Surrogate-model predictions

crystal & space group & system & method & migration barrier [eV] \\
\hline
Al2O3 & C2/m & As migration by the interstitial mechanism, θ-phase, charge +5 & surrogate r²SCAN & 2.18 \\
SrTiO$_{3}$ & I4/mcm, tetragonal & Al hopping between interstitial positions, tetragonal, triply positive & ML-estimated r²SCAN & 0.82 \\
ZnSe & F$\bar{4}$3m, cubic & Ta hopping between interstitial positions, zinc-blende, doubly positive & estimated r²SCAN & 1.11 \\
HfSiO$_{4}$ & I4$_{1}$/amd, tetragonal & Sb hopping between interstitial positions, zircon-type, net charge 0 & estimated HSE & 0.54 \\
ZrSiO$_{4}$ & I4$_{1}$/amd, tetragonal & Ga hopping between interstitial positions, zircon-type, singly positive & ML-estimated r²SCAN & 0.2 \\
AlAs & F$\bar{4}$3m, cubic & Zn hopping between interstitial positions, zinc-blende, doubly positive & ML-r²SCAN & 0.56 \\
HfO$_{2}$ & P2$_{1}$/c, monoclinic & C hopping between interstitial positions, monoclinic, net charge 0 & ML-r²SCAN & 2.23 \\
ZnO & P6$_{3}$mc, hexagonal & diffusion of the P$_{O}$-V$_{O}$ complex, wurtzite, singly negative & ML-r²SCAN & 2.88 \\
TaC & Fm$\bar{3}$m, cubic & diffusion of the Si$_{C}$-V$_{C}$ complex, rock-salt & ML-estimated r²SCAN & 3.97 \\
SnO & P4/nmm & Ge migration by the interstitial mechanism, tetragonal, charge +4 & ML-estimated HSE & 1.18 \\
LaAlO$_{3}$ & R$\bar{3}$c, rhombohedral & Pt hopping between interstitial positions, rhombohedral, net charge 0 & ML-estimated r²SCAN & 1.47 \\
ordered Si$_{0.5}$Ge$_{0.5}$ & F$\bar{4}$3m, cubic & Cr hopping between interstitial positions, ordered zinc-blende, triply positive & ML-estimated HSE & 1.41 \\
ZnS & F$\bar{4}$3m, cubic & Si hopping between interstitial positions, zinc-blende, doubly positive & estimated HSE & 1.16 \\